## AgTaO3/BaSnO3 on KTa0.25Nb0.75O3(001)
an ML model of a dielectric-dependent hybrid+SOC results
remark: this method failed a lab check
Ev(AgTaO₃) - Ev(BaSnO₃): 1.04 eV

## tetragonal Mo₂AlHf₂ (P4/mbm)
ML-r²SCAN results
bulk modulus K: 163 GPa

## β-Ga₂O₃(100) covered by PtGe
ML-r²SCAN results
interfacial energy: 1.62 J/m²

## rhombohedral BaSb₂V₂O₁₁(0001) surface (R3̄m), from the bulk band edges
ML-HSE06 results
ionization potential (IP): 6.33 eV

## SiAlOxNy glass (Si:Al = 72:28, O:N = 79:21)
ML-r²SCAN results
remark: a learned potential made the glass
estimated Eg including tail states: 3.94 eV

## film of tetragonal Ni₃P(110) on Mn5Si3-type Y₅Si₃(101̄0)
ML-r2SCAN+rVV10 results
remark: this method failed a lab check
work per unit area to separate the interface into two free surfaces: 3.08 J/m²

## a-Sn0.57In0.14Mg0.15Ga0.14Ox
ML-r²SCAN results
remark: a learned potential made the glass
static relative permittivity: 14.1

## Sc4N3S (P1)
ML-r²SCAN results
formation energy: -2.13 eV/atom

## tetragonal NdSF(101) surface (P4/nmm), from the bulk band edges
ML-HSE06 results
remark: 4f levels left out
ionization potential (IP): 6.63 eV

## trigonal CeP₂O₆F₂(101̄1) surface (P3̄m1)
ML-r2SCAN+rVV10 results
ionization potential (IP): 8.22 eV

## hexagonal Sc₃Zr₃In(112̄0) surface (P6₃/m)
ML-r²SCAN results
γ_surf: 1.44 J/m²

## amorphous La46Hf26Ge19Ti9 oxide
ML-r2SCAN with HSE06's shift results
remark: a learned potential made the glass; this method failed a lab check
estimated band gap energy by the Tauc method: 4.85 eV